Ru₃Cr/a-SiO₂ interface / ML-DFT (r2SCAN) (remark: a learned potential made the glass) / unrelaxed Wad 1.03 J m-2
amorphous Zn₀.₅₉Ga₀.₁₇In₀.₁₅Al₀.₀₉O₁.₂₁ / ML-r2SCAN+rVV10 (remark: a learned potential made the glass) / ΔE_form -1.84 eV/atom
rhombohedral Ti₂ScGe₂C₆ (No. 166) / ML-DFT-PBEsol / K0 182 GPa
orthorhombic BiLa₃S₆ (No. 36), (110) surface plane / ML-r2SCAN+rVV10 / VBM depth below vacuum 5.41 eV
monolayer GeS on 1T-TaSe2 / ML-r2SCAN+rVV10 with HSE06 band edges (remark: this method failed a lab check) / Ec − EF at the interface 1.81 eV
Ta₂C(01−11)/Tl(0001) interface / ML-r2SCAN+rVV10 (remark: this method failed a lab check) / ideal work of separation (W_sep) 1.67 J m-2
a-N₀.₆Ti₀.₄O₂.₃–4H-SiC interface / ML-r2SCAN with hybrid band edges (remark: a learned potential made the glass; this method failed a lab check) / ΔEc (N₀.₆Ti₀.₄O₂.₃ relative to 4H-SiC) 0.63 eV
Sr9Hf3ScHO3 (P21/c) / ML-DFT (r2SCAN) / formation energy per atom -1.03 eV/atom
amorphous In₀.₇Zn₀.₂Hf₀.₁O₁.₄₅ / ML-DFT (r2SCAN) (remark: a learned potential made the glass) / static dielectric constant 16.4
SbO(PO4) (C2/c), (110) surface, from the bulk band edges / ML-hybrid DFT (HSE06) / VBM depth below vacuum 11.56 eV
cubic ordered In₀.₂₅Al₀.₇₅Sb (No. 215), Fe-for-Al substitution / an ML model of the study of a defect (r2SCAN+rVV10, against HSE06's band edges) (remark: further charges may be stable) / ΔHf of the defect at EF = E_VBM + Eg/2 in its most favorable growth limit 1.28 eV
1L MoSSe (S side down) in contact with NbN(100) / ML-r2SCAN+rVV10 / work per unit area to rigidly separate the interface 1.33 J m-2
monoclinic potassium indium diphosphate (KInP₂O₇) (No. 14), neutral O vacancy, O-rich / ML-DFT (r2SCAN) / formation energy 4.41 eV
tetragonal ordered Na₀.₅Li₁.₅O (No. 92) / ML-DFT (r2SCAN) / optical permittivity ε_opt 2.70
crystalline Nb₃HfN₄/a-HfO₂ interface / ML-DFT (r2SCAN) (remark: a learned potential made the glass) / unrelaxed Wad 2.02 J m-2
monolayer InSe on Ti2CCl2 / ML-r2SCAN+rVV10 / work per unit area to rigidly separate the interface 0.22 J m-2
Fe2NiGa4 (Amm2), (100) surface / ML-RPBE / E_ads(N) from RPBE 0.22 eV
hexagonal Ti₄C₃S (No. 194), (0001) surface plane / ML-DFT (r2SCAN) / electron work function 5.21 eV
tetragonal PbRaCl₄ (No. 141) / ML-r2SCAN+rVV10 / effective mass of electrons 0.92 m_0
orthorhombic Al₄Si₃O₁₂ (No. 18) / ML-DFT (r2SCAN) / orientation-averaged linear expansion coefficient α(300 K) 3.1 10⁻⁶/K
monoclinic In₂Al₅O₁₂ (No. 12), (11-3) surface plane / ML-r2SCAN+rVV10 / electron work function 6.74 eV
monoclinic CsVF₄·2H₂O (No. 15), (100) surface plane, from the bulk band edges / ML-hybrid DFT (HSE06) / VBM depth below vacuum 5.54 eV
monoclinic CoGaZn₃O₆ (No. 11) / ML-DFT (r2SCAN) / ε(0) 10.8
W(110) on SrO-ended SrTiO3(001) (cubic perovskite structure) / ML-r2SCAN+rVV10 with HSE06 band edges / Ec − EF at the interface 0.05 eV